Cs2PdC2 (P-3m1)
functional: ML-HSE06
electronic part of the relative permittivity (εel): 4.61

HfO₆TaY (P2/m, monoclinic)
functional: ML-r2SCANh
electronic part of the relative permittivity (εel): 4.18

Br₆Cl₄Hg₂Xe₃ (Cc, monoclinic)
functional: ML-r2SCAN and r2SCAN+rVV10
electronic part of the relative permittivity (εel): 4.31

Sr3Sc2Ti2MoO13 (P-1)
functional: ML-HSE06, on the structure from r2SCAN
electronic contribution to the relative permittivity at the HSE06 level: 4.76

Ge₆NaO₈Rb (P2₁/c, monoclinic)
functional: ML-r2SCAN
optical dielectric constant calculated with r2SCAN: 3.86

CsF₃Hg (Pm3̄m, cubic)
functional: ML-HSE06
electronic part of the relative permittivity (εel): 2.69

Ca2LaPr3PtSi2O14 (C2)
functional: ML-HSE06
electronic part of the relative permittivity (εel): 3.81

BiO₆SbZn₂ (R3, rhombohedral)
functional: ML-r2SCAN
optical dielectric constant calculated with r2SCAN: 4.97

CrLi₄O₆Ta (C2/c, monoclinic)
functional: ML-r2SCAN+U and HSE06
electronic part of the relative permittivity (εel): 3.77

KSbSe (Cm, monoclinic)
functional: ML-r2SCAN and r2SCAN+rVV10
electronic part of the relative permittivity (εel): 7.44

RuSn(BO3)2 (R-3)
functional: ML-r2SCAN
optical dielectric constant calculated with r2SCAN: 5.16

Cs2LiF3 (C2/m)
functional: ML-r2SCAN
electronic part of the relative permittivity (εel): 2.23